Machine-learning estimates, not calculations

HfO2 (Pca21), Lu at the Hf position adjacent to Al at the Hf position / surrogate HSE (remark: shallow levels aren't counted) / double donor level (+2/+1) above Ev 0.39 eV
θ-Al2O3 (C2/m), Hf on Al's site next to interstitial Cr / ML-HSE / pair binding energy (positive if bound) for Hf_Al′ + Cr_i^× ⇌ (Hf_Al–Cr_i)′ 1.28 eV
wurtzite GaN (P63mc), C on N's site next to interstitial Mn / ML-predicted HSE (remark: shallow levels aren't counted) / donor level (+1/0) below Ec 0.93 eV
3C-SiC, P interstitial migration, q=-1 / ML-predicted r²SCAN / migration barrier 1.61 eV
tetragonal ZrO2, Na interstitial migration, q=+1 / ML-predicted r²SCAN / migration barrier 1.51 eV